Estimates, from a fitted model

For each compound: ML-estimated bulk modulus B [GPa]; ML-estimated Debye temperature [kelvins]; ML-estimated formation enthalpy [eV/atom]; ML-estimated mean atomic volume [Å³]
Ba1 Ir1 S3 | 64 235 -1.20 22.0
Al2 C1 V2 | 162 617 -0.43 12.58
Ir1 O4 Si1 | 234 519 -1.88 10.17
Cl2 Cu1 Li4 O4 Zn2 | 57 388 -1.87 12.77
Cl1 Cr1 Se1 | 22.6 251 -1.04 21.4
Gd2 Ni1 O4 [Cmce, orthorhombic] | 150 385 -3.02 12.42
As2 K1 Os2 | 55 209 -0.22 20.8
Cs1 F12 P2 Sb1 | 11.9 169 -2.68 17.08
Mn1 Mo1 V1 | 192 446 -0.15 13.55
Eu1 O4 Te1 | 107 349 -2.29 13.60
C3 Nb2 | 289 797 -0.48 10.40
Ba1.9Ca0.1CuHg0.933O4.16 | 73 258 -1.87 17.55
Bi1 O3 Pr1 | 87 277 -2.48 16.04
Nb7 O19 S3 | 78 386 -2.43 14.04
Ga1 La1 | 54 248 -0.66 27.9
Bi5 Ca3 O14 | 89 308 -1.67 14.69
Hf1 N2 Os4 Sb12 | 120 269 -0.15 21.2
Fe1 In1 S3 | 48.7 254 -0.64 20.7
CsCa6Na2Zn3As7 | 41.9 275 -0.97 25.1
C1 Dy1 Ge1 Rh2 | 167 307 -0.72 14.93
Al1 Ge1 K1 O4 | 53 408 -2.62 15.20
Rb6 Sb3 Sm1 | 17.3 131 -0.63 42.7
Ba1.88Ta10.5Nb4.5O32 | 158 427 -2.97 12.39
Bi2 Eu1 Zn2 [P-3m1, trigonal] | 40.2 168 -0.47 28.5